Estimates for ideal, clean interfaces

compound	method	remark	work of separation [J/m²]
CuZn(110)/orthorhombic perovskite-type LaScO3(100) interface	estimated r²SCAN+rVV10	this method failed a lab check: a work of adhesion's change between two substrates	1.06